Output of a DFT surrogate for possibly hypothetical materials:

Ag1 Nb4 Zn1 (R-3c) by ML-r2SCAN meta-GGA -> elastic constant (C13) 108 GPa
Hf1 O4 V1 (P2/c) by ML-r2SCAN+U -> elastic constant (C13) 165 GPa